Estimates, from a fitted model

Each compound, then its ML-estimated fundamental gap [electron-volts]
Cs2MoSe4 = 1.83
LiEr0.9Sc0.1Se2 = 2.66
Rb3Na3Te2Se7 = 1.65
rhombohedral TmAsTeSe2 (R-3m, no. 166) = 0.84
BaLaBi1.5Al0.5S6 = 1.53
orthorhombic CsYZnS3 (Cmcm, no. 63) = 3.34
F-43m Zn0.92Mg0.08Se = 2.76
Li0.35Na0.65PS2 = 2.56
K0.4AlH0.6O2 = 6.68
Rb0.16Cs1.84NaScI6 = 2.98
Cs3KPt2Br9Cl2 = 1.85
BaZnTeF = 2.19
FeMo16O44 = 1.52
Ba1.6Pb0.4SnSe2S2 = 1.90
LuTlP2S7 = 2.63
TmBiP2O8 = 4.38
TeH6BCl4Gd0.04Er2.96 = 2.86
C15Li9.85B0.15O2 = 2.25
K3Bi2Br9 = 2.63
La3ScGe2Pb2O14 = 2.98
HfS1.88Te0.12 = 1.36
Pnma Sb4(SeO)3 = 1.65
orthorhombic Ho0.98Er0.02CrO3 (Pnma, no. 62) = 3.28
monoclinic ordered LiAlSe0.5S1.5 (C2, no. 5) = 4.41